1. trigonal ordered Na2.5Li2.5PuO6 in P-3m1: ML-r²SCAN+U and HSE06 clamped-ion dielectric permittivity ε(∞) 3.5
2. tetragonal Cu2BeGeSe4 in I-4: ML-r2SCAN meta-GGA r2SCAN electronic dielectric constant 10
3. monoclinic FeC6O2S6H8 in C2/m: ML-HSE06 hybrid DFT clamped-ion dielectric permittivity ε(∞) 3.8
4. monoclinic InP3O9 (indium metaphosphate) in Cc: ML-HSE06 hybrid DFT clamped-ion dielectric permittivity ε(∞) 2.4
5. tetragonal SrCuSF in P4/nmm: ML-r2SCAN meta-GGA r2SCAN electronic dielectric constant 4.9
6. monoclinic Ca3Fe2W2O12 in Pm: ML-HSE06 hybrid DFT clamped-ion dielectric permittivity ε(∞) 4.9
7. monoclinic BaAg2SiTe2Se2 in C2: ML-r²SCAN and r²SCAN+rVV10 clamped-ion dielectric permittivity ε(∞) 7.6
8. tetragonal ZrAgAsO in P4/nmm: ML-HSE06 hybrid DFT clamped-ion dielectric permittivity ε(∞) 14
9. orthorhombic SrB4Se7 in Pmn21: ML-HSE06, on the structure from r²SCAN+rVV10 ion-clamped dielectric constant from the HSE06 hybrid functional 6.6
10. orthorhombic Cs4InAg3Cl10 in Imm2: ML-r2SCAN meta-GGA r2SCAN electronic dielectric constant 3.3
11. Sr5Mn2NiO10 in Cc: ML-HSE06 hybrid DFT clamped-ion dielectric permittivity ε(∞) 4.4
12. orthorhombic Gd4TaIn2SbO14 in Imma: ML-r2SCAN meta-GGA r2SCAN electronic dielectric constant 4.3
13. trigonal C20H10Cl6O2 in P3m1: ML-r²SCAN+rVV10 and HSE06 clamped-ion dielectric permittivity ε(∞) 3.1
14. cubic K2GeF6 (potassium germanium fluoride) in F-43m: ML-r2SCAN meta-GGA clamped-ion dielectric permittivity ε(∞) 1.9
15. cubic Tl2PbCl6 in Fm-3m: ML-r²SCAN and r²SCAN+rVV10 clamped-ion dielectric permittivity ε(∞) 4.1
16. Ba5SrS6 in C2/m: ML-HSE06 hybrid DFT clamped-ion dielectric permittivity ε(∞) 4.3
17. triclinic ordered Rb0.5K0.5FeBr4 in P-1: ML-HSE06 hybrid DFT clamped-ion dielectric permittivity ε(∞) 3.1
18. Ca5MgBi3Sb in P21: ML-HSE06 hybrid DFT clamped-ion dielectric permittivity ε(∞) 10
19. orthorhombic Sc3In3Mo2S13 in Pnma: ML-r2SCAN meta-GGA clamped-ion dielectric permittivity ε(∞) 9
20. Sr2YAgS4 in P21/m: ML-r2SCAN meta-GGA r2SCAN electronic dielectric constant 5.4
21. Ba4SrAu2O8 in I4/mmm: ML-r2SCAN meta-GGA clamped-ion dielectric permittivity ε(∞) 4.5
22. monoclinic PtSe2O5 in C2/c: ML-HSE06 hybrid DFT clamped-ion dielectric permittivity ε(∞) 3.9
23. rhombohedral KCaNiH3Se3O7 in R3: ML-r2SCAN meta-GGA r2SCAN electronic dielectric constant 3.2
24. monoclinic Hg2N3Cl in C2/c: ML-HSE06 hybrid DFT clamped-ion dielectric permittivity ε(∞) 4.6